Surrogate-model predictions

At the estimated r²SCAN+rVV10 level, monoclinic MoO₂(100) grown on NbTe₂(20-1) shows a W_sep of 0.5 J m-2.
According to estimated r²SCAN+rVV10, BaCl₂(100) grown on SiO₂(001) [I-42d] has a W_sep of 1.53 J m-2.
According to estimated r²SCAN+rVV10, Fm-3m Ir(110) on P63mc MoN(10-11) has a W_sep of 4.34 J m-2.
At the estimated r²SCAN+rVV10 level, PtGe₂(110) grown on Sc₂O₂S(0001) (remark: this method failed a lab check: work of separation) shows a W_sep of 0.39 J m-2.
According to estimated r²SCAN+rVV10, Gd₂BiO₂(001) grown on Bi₂O₂Se(112) (remark: this method failed a lab check: work of separation) has a W_sep of 2.36 J m-2.
According to estimated r²SCAN+rVV10, Au(110) grown on LaYO₃(100) (remark: this method failed a lab check: work of separation) has a W_sep of 1.13 J m-2.
At the estimated r²SCAN+rVV10 level, SrPd₂(111) grown on Hf₃Ge₂(110) shows a W_sep of 2.9 J m-2.
According to estimated r²SCAN+rVV10, NdBO₃(100) grown on AlPO₄(0001) has a W_sep of 2.15 J m-2.
At the estimated r²SCAN+rVV10 level, Nb₂AlC(0001) grown on Ag₂SiO₃(001) (remark: this method failed a lab check: work of separation) shows a W_sep of 3.61 J m-2.
According to estimated r²SCAN+rVV10, CuAu(101) on Ti2N(111) (anti-rutile structure) (remark: this method has passed no lab check, and failed one on pairs that react) has a W_sep of 2.6 J m-2.
According to estimated r²SCAN+rVV10, Ti₃InN(111) grown on YCuO₂(10-10) (remark: this method failed a lab check: work of separation) has a W_sep of 2.24 J m-2.
At the estimated r²SCAN+rVV10 level, P4/mmm TaRu(101) on Pm-3m HoHg(100) shows a W_sep of 3.23 J m-2.
According to estimated r²SCAN+rVV10, PrH₂(110) grown on TaNi₃(001) has a W_sep of 2.44 J m-2.
At the estimated r²SCAN+rVV10 level, LaSn₃(111) grown on YPd₃(111) shows a W_sep of 2.29 J m-2.
According to estimated r²SCAN+rVV10, Ti(10-10) grown on BeO(10-10) (remark: this method failed a lab check: work of separation) has a W_sep of 1.73 J m-2.
At the estimated r²SCAN+rVV10 level, the ZnF₂(110)/Zn(0001) interface (remark: this method failed a lab check: a work of adhesion's change between two substrates) shows a W_sep of 0.5 J m-2.
At the estimated r²SCAN+rVV10 level, Nb₃Sn(110) grown on YIr₂(110) shows a W_sep of 6.54 J m-2.
At the estimated r²SCAN+rVV10 level, the ScPO₄(100)/TiN(001) interface (remark: this method failed a lab check: a work of adhesion's change between two substrates) shows a W_sep of 0.8 J m-2.
According to estimated r²SCAN+rVV10, AlGaN₂(100) [wurtzite (11-20)] grown on K₃P(10-10) has a W_sep of 0.77 J m-2.
According to estimated r²SCAN+rVV10, TaB(010) grown on CuAl(10-1) has a W_sep of 4.13 J m-2.
At the estimated r²SCAN+rVV10 level, Hf₃AlN(010) grown on NbGe₂(0001) shows a W_sep of 4.18 J m-2.
According to estimated r²SCAN+rVV10, Co(0001) on OsO2(101) (rutile structure) (remark: this method has passed no lab check, and failed one on pairs that react) has a W_sep of 2.96 J m-2.
According to estimated r²SCAN+rVV10, CuS₂(100) grown on PrN(100) (remark: this method failed a lab check: work of separation) has a W_sep of 1.31 J m-2.
At the estimated r²SCAN+rVV10 level, ScPt(110) grown on TaSi₂(10-11) shows a W_sep of 3.16 J m-2.